Surrogate-model predictions for possibly hypothetical materials.

ML-r2SCAN+rVV10 with HSE06 band edges run on Fm-3m HfC(100) on P-4m2 InGaP2(112) [zincblende (110)] (remark: this method failed a lab check) finished: hole barrier = 0.84 eV
ML-r2SCAN+rVV10 with HSE06 band edges run on Ti₂GaC(101̄0) (P6₃/mmc) contact to CeO₂(111) (Fm3̄m), fit 3 (remark: this method failed a lab check) finished: hole barrier = 2.78 eV
ML-r2SCAN+rVV10 with HSE06 band edges run on TiIr₃(110) (Pm3̄m) contact to LiZnN(110) (F4̄3m) (remark: this method failed a lab check) finished: hole barrier = 1.38 eV
ML-r2SCAN+rVV10 with HSE06 band edges run on TaC(100) (Fm3̄m) contact to Ca₃BiN(110) (Pm3̄m) (remark: this method failed a lab check) finished: hole barrier = -0.31 eV
ML-r2SCAN+rVV10 with HSE06 band edges run on Fd-3m LuRh2(100) on P63/mmc CuAlO2(11-20) (remark: this method failed a lab check) finished: hole barrier = 2.02 eV
ML-r2SCAN+rVV10 with HSE06 band edges run on ScPt(110) (Pm3̄m) contact to K₂HfF₆(101̄1) (P3̄1m) (remark: this method failed a lab check) finished: hole barrier = 8.04 eV
ML-r2SCAN+rVV10 with HSE06 band edges run on Fm-3m Ni(110) on Cc Ga2Se3(010) (remark: this method failed a lab check) finished: hole barrier = 1.07 eV
ML-r2SCAN+rVV10 with HSE06 band edges run on Ti₂N(111) (P4₂/mnm) contact to Cu₂CdGeTe₄(001) (I4̄2m) (remark: this method failed a lab check) finished: hole barrier = 0.18 eV
ML-r2SCAN+rVV10 with HSE06 band edges run on WN(101̄2) (P6̄m2) contact to KLaS₂(0001) (R3̄m), fit 2 (remark: this method failed a lab check) finished: hole barrier = 0.52 eV
ML-r2SCAN+rVV10 with HSE06 band edges run on Li(100) (Im3̄m) contact to Mg₂NF(001) (I4₁/amd), fit 3 (remark: this method failed a lab check) finished: hole barrier = 2.93 eV
ML-r2SCAN+rVV10 with HSE06 band edges run on YZn(110) (Pm3̄m) contact to YN(100) (Fm3̄m) (remark: this method failed a lab check) finished: hole barrier = 1.31 eV
ML-r2SCAN+rVV10 with HSE06 band edges run on V₃Sn(100) (Pm3̄n) contact to MgCl₂(0001) (P3̄m1) (remark: this method failed a lab check) finished: hole barrier = 5.72 eV
ML-r2SCAN+rVV10 with HSE06 band edges run on Fm-3m TiN(100) on Pnma SrSnO3(001) (remark: this method failed a lab check) finished: hole barrier = 3.69 eV
ML-r2SCAN+rVV10 with HSE06 band edges run on ZrRh₃(110) (Pm3̄m) contact to NaRhO₂(101̄4) (R3̄m), fit 3 (remark: this method failed a lab check) finished: hole barrier = 1.49 eV
ML-r2SCAN+rVV10 with HSE06 band edges run on Pb(111) (Fm3̄m) contact to BaAu₂P₄(011) (Fddd) (remark: this method failed a lab check) finished: hole barrier = 0.28 eV
ML-r2SCAN+rVV10 with HSE06 band edges run on Pd₇Se₄(100) (P2₁2₁2) contact to PtS(101) (P4₂/mmc) (remark: this method failed a lab check) finished: hole barrier = 0.72 eV
ML-r2SCAN+rVV10 with HSE06 band edges run on Cmcm LaRh(010) on I4/mmm Ba2PbO4(001) (remark: this method failed a lab check) finished: hole barrier = 2.71 eV
ML-r2SCAN+rVV10 with HSE06 band edges run on CoSn₂(110) (I4/mcm) contact to La₂Si₂O₇(001) (P2₁/c) (remark: this method failed a lab check) finished: hole barrier = 3.83 eV
ML-r2SCAN+rVV10 with HSE06 band edges run on YB₄(001) (P4/mbm) contact to BiVO₄(010) (C2/c) (remark: this method failed a lab check) finished: hole barrier = 2.81 eV
ML-r2SCAN+rVV10 with HSE06 band edges run on P63/mmc Ti3SiC2(0001) on Fd-3m MgAl2O4(100), fit 3 (remark: this method failed a lab check) finished: hole barrier = 4.89 eV
ML-r2SCAN+rVV10 with HSE06 band edges run on I4/mcm V5Si3(101) on R-3m KLuS2(0001) (remark: this method failed a lab check) finished: hole barrier = 0.93 eV
ML-r2SCAN+rVV10 with HSE06 band edges run on MgCu₂(100) (Fd3̄m) contact to PtGeSe(010) (Pca2₁) (remark: this method failed a lab check) finished: hole barrier = 0.63 eV
ML-r2SCAN+rVV10 with HSE06 band edges run on Fm-3m NiSi2(110) on Pnma CaSnO3(010) (remark: this method failed a lab check) finished: hole barrier = 3.40 eV
ML-r2SCAN+rVV10 with HSE06 band edges run on Pmmn Cu3Al(100) on P-1 HfZrO4(110) [baddeleyite (110)] (remark: this method failed a lab check) finished: hole barrier = 3.74 eV
ML-r2SCAN+rVV10 with HSE06 band edges run on ZrW₂(110) (Fd3̄m) contact to Gd₂O₃(110) (Ia3̄) (remark: this method failed a lab check; 4f levels left out) finished: hole barrier = 4.21 eV
ML-r2SCAN+rVV10 with HSE06 band edges run on CoPt(101) (P4/mmm) contact to In₂Si₂O₇(110) (C2/m) (remark: this method failed a lab check) finished: hole barrier = 3.81 eV
ML-r2SCAN+rVV10 with HSE06 band edges run on Ag(111) (Fm3̄m) contact to Sb₂TeSe₂(0001) (R3m) (remark: this method failed a lab check) finished: hole barrier = 0.80 eV
ML-r2SCAN+rVV10 with HSE06 band edges run on P63/mcm Zr5Si3(0001) on F-43m BeTe(110) (remark: this method failed a lab check) finished: hole barrier = 1.30 eV
ML-r2SCAN+rVV10 with HSE06 band edges run on Pm-3m LaB6(111) on P42/mnm GeO2(101), fit 2 (remark: this method failed a lab check) finished: hole barrier = 3.44 eV
ML-r2SCAN+rVV10 with HSE06 band edges run on Pm-3m HfRu(110) on Fm-3m PbS(100), fit 2 (remark: this method failed a lab check) finished: hole barrier = 0.54 eV
ML-r2SCAN+rVV10 with HSE06 band edges run on Lu(101̄0) (P6₃/mmc) contact to ScF₃(100) (Pm3̄m), fit 3 (remark: this method failed a lab check) finished: hole barrier = 7.60 eV
ML-r2SCAN+rVV10 with HSE06 band edges run on K(110) (Im3̄m) contact to AlSb(110) (F4̄3m) (remark: this method failed a lab check) finished: hole barrier = 0.77 eV